Values estimated by a neural network for real and hypothetical materials (not simulated directly)

We ran ML-r2SCAN with HSE06 band edges on the Au self-interstitial in triclinic Au3AlO6 in P-1, No. 2 (remark: further charges may be stable) and found that its E(+/0) - E_VBM is 1.37 eV.
When interstitial Al in InAl2N3 in Cc is calculated with ML-HSE06 (remark: further charges may be stable), the E(+/0) - E_VBM is 3.24 eV.
We ran ML-HSE06 on La on Zn's site in CdZnTe2 in P-4m2 (remark: further charges may be stable) and found that its E(+/0) - E_VBM is 1.79 eV.
We ran ML-HSE06 on As vacancy in Ba3(LaO3)As in P63/mmc (remark: further charges may be stable) and found that its E(+/0) - E_VBM is 1.61 eV.
When an O vacancy defect in orthorhombic B4O3N2 in Fmm2, No. 42 is calculated with ML-r2SCAN with HSE06 band edges (remark: further charges may be stable), the E(+/0) - E_VBM is 1.88 eV.
When Zn on the S site in monoclinic ZnBe2S3 in Cc, No. 9 is calculated with ML-DD-RSH-CAM (remark: further charges may be stable), the E(+/0) - E_VBM is 2.91 eV.
When a vanadium atom occupying a Cu lattice site in tetragonal Cu2GaBS4 in I-4, No. 82 is calculated with ML-HSE06 (remark: further charges may be stable), the E(+/0) - E_VBM is 1.95 eV.
When a La atom occupying a Ba lattice site in orthorhombic Ba2MgBi2 in Cmc21, No. 36 is calculated with ML-DD-RSH-CAM (remark: further charges may be stable), the E(+/0) - E_VBM is 1.03 eV.
When the H interstitial in tetragonal Bi2OS2 in P4/nmm, No. 129 is calculated with ML-DD-RSH-CAM (remark: further charges may be stable), the E(+/0) - E_VBM is 1.22 eV.
When the N self-interstitial in monoclinic Sr15Ga2N12 in Pc, No. 7 is calculated with ML-HSE06 (remark: further charges may be stable), the E(+/0) - E_VBM is 1.18 eV.
We ran ML-r2SCAN with HSE06 band edges on a W atom occupying a Ta lattice site in tetragonal Sr2RhTaO6 in I4/m, No. 87 (remark: further charges may be stable) and found that its E(+/0) - E_VBM is 2.31 eV.
When a F atom occupying an O lattice site in triclinic WO3 in P-1, No. 2 is calculated with ML-r2SCAN with HSE06 band edges (remark: further charges may be stable), the E(+/0) - E_VBM is 2.93 eV.